Machine-learning estimates, not calculations

crystal, space group, system, theory, result
monoclinic HfO2, P21/c, Ag on Hf's site next to Nb on Hf's site, surrogate HSE06, Eb for Ag_Hf (q = -2) + Nb_Hf (q = +1) ⇌ (Ag_Hf-Nb_Hf) (q = -1) (> 0 is attractive) 0.73 eV
4H-silicon carbide, -, chlorine-sulfur pair (Cl_C–S_C), ML-predicted HSE06, Eb for Cl_C (q = +3) + S_C (q = +2) ⇌ (Cl_C-S_C) (q = +5) (> 0 is attractive) -2.42 eV